Approximate values: calculated results with some random noise added.

With exchange and correlation described by approximate r²SCAN, the diffusion activation energy Q for the germanium–vacancy pair moving on the copper sublattice in Cu (Fm-3m, fcc) is about 1.49 eV.
The predicted diffusion activation energy Q for the tin–vacancy pair moving on the gold sublattice in Au (Fm-3m, fcc), using approximate r²SCAN, is 0.56 eV.
We consider the silicon–vacancy pair moving on the tungsten sublattice in W (Im-3m, bcc), for which the approximate r²SCAN diffusion activation energy Q is about 5.39 eV.
Based on approximate r²SCAN, the diffusion activation energy Q for the magnesium–vacancy pair moving on the platinum sublattice in Pt (Fm-3m, fcc) is estimated at 1.75 eV.
The value we adopt for the approximate r²SCAN diffusion activation energy Q of the cobalt–vacancy pair moving on the rhodium sublattice in Rh (Fm-3m, fcc) is about 3.03 eV.
In this work, the diffusion activation energy Q for the silver–vacancy pair moving on the nickel sublattice in Ni (Fm-3m, fcc) at the approximate r²SCAN level is about 2.20 eV.
Applied to the magnesium–vacancy pair moving on the cobalt sublattice in Co (P63/mmc, hcp), approximate r²SCAN gives the diffusion activation energy Q as about 2.12 eV.
[approximate r²SCAN] The diffusion activation energy Q for the manganese–vacancy pair moving on the rhodium sublattice in Rh (Fm-3m, fcc) is about 3.53 eV.
Modelling the manganese–vacancy pair moving on the platinum sublattice in Pt (Fm-3m, fcc) (remark: In r2SCAN the guest polarises the host, so that the supercell has 16 Bohr magnetons at the lowest form, and 8 at the saddle) with approximate r²SCAN, one finds that the diffusion activation energy Q is about 1.5 eV.
In approximate r²SCAN, the diffusion activation energy Q associated with the nickel–vacancy pair moving on the tungsten sublattice in W (Im-3m, bcc) is 5.35 eV.
Checked the approximate r²SCAN diffusion activation energy Q for the germanium–vacancy pair moving on the niobium sublattice in Nb (Im-3m, bcc) and got about 2.91 eV.
The short answer is that the approximate r²SCAN diffusion activation energy Q for the chromium–vacancy pair moving on the aluminum sublattice in Al (Fm-3m, fcc) (remark: The lowest form has the vacancy as far from the guest as the definition allows, so they may repel, and be kept together only by the definition) is about 2.22 eV.
